# Machine-learning estimates (not calculations)

ML-r2SCAN predicts that Zn3Zr2TiN6 in C2/m has a predicted change in band gap per unit volumetric strain of 0.54 eV.

ML-r2SCAN predicts that Ti6IrSnO in Pmn21 has an imaginary part of the interband dielectric function at 1.5 eV of 29.9.

ML-r2SCAN+rVV10 predicts that Ca<sub>2</sub>CoGe in #160 has a CIELAB lightness L* of 76.2.

ML-r2SCAN, against HSE06's band edges gives an interstitial carbon atom in Ca<sub>2</sub>Hf<sub>3</sub>O<sub>8</sub> in #12 a depth of the deepest CTL from the closest band edge of 2.81 eV.

ML-r2SCAN+U predicts that Ba24Mn7RuO40 in Imm2 has a highest magnetic moment on any atom of 2.68 μ_B.

ML-r2SCAN gives TlCr<sub>3</sub>S<sub>5</sub> in #12 a phonon free energy F<sub>ph</sub>(100 K) of 37.8 meV/atom.

ML-r2SCAN predicts that Fe<sub>3</sub>AgSn<sub>5</sub> in #215 has a 550 nm reflectance of 58.3 %.

ML-r2SCAN predicts that MnZrRhZn in #99 has a predicted electronic band gap E<sub>g</sub> with SOC included of 0.00 eV.

ML-r2SCAN+rVV10 gives Fm-3m PbF2(111) on P63/mmc Ti3GaC2(0001) a smallest cross-interface atomic separation of 2.02 Å.

ML-r2SCAN predicts that Ba<sub>5</sub>ScZn<sub>4</sub> in #123 has a dip position in the reflection spectrum of 618 nm.

ML-r2SCAN+rVV10 gives melt-quenched amorphous B-La-O-N (cation ratio B:La = 56:44, N/(N+O) = 0.24) (remark: a learned potential made the glass) a mean bond distance of 2.155 Å.

ML-r2SCAN+rVV10 predicts that AgAl<sub>4</sub>S<sub>8</sub> in #6 has an elastic constant C<sub>12</sub> of 27 GPa.

ML-r2SCAN predicts that CaGa<sub>2</sub>SnO<sub>6</sub> in #146 has an elastic anisotropy (universal index) of 0.53.

ML-r2SCAN predicts that LaMnPt2 in R-3m has a cohesive energy per atom with spin-orbit coupling (SOC) of 5.28 eV per atom.

ML-r2SCAN gives BaCoO3 in R-3 a splitting between the lowest and second-lowest conduction bands of 0.12 eV.

ML-r2SCAN with HSE06 band edges gives LaB6 on AlGaN2(10-10) (remark: this method failed a lab check) a hole barrier height of 2.63 eV.